Calculated results with some random noise added

According to approximate HSE, F on O's site next to Li on Ga's site in β-Ga2O3 [C2/m] has a pairing energy ((F(O)–Li(Ga))• from F(O)• + Li(Ga)×, isolated defects minus complex) of 1.05 eV.

According to approximate HSE, the C–Li complex (C(O)–Li(i)) in α-quartz silicon dioxide [P3221] has a pairing energy ((C(O)–Li(i))′ from C(O)′′ + Li(i)•, isolated defects minus complex) of 2.98 eV.

At the approximate HSE level, Ni interstitial migration in rutile stannic oxide (doubly positive, unpaired electrons: 2) (remark: By the program's test, r2SCAN's top is a crossing of two electronic states, and not a smooth saddle) shows a migration energy barrier along the [0 0 1] direction of 0.53 eV.

According to approximate HSE, the Mg–O complex (Mg(Zn)–O(i)) in indium gallium zinc oxide (InGaZnO4) [P2/m] (an ordered alloy) has a pairing energy ((Mg(Zn)–O(i))•• from Mg(Zn)× + O(i)• + h⁺, isolated defects minus complex) of 0.41 eV.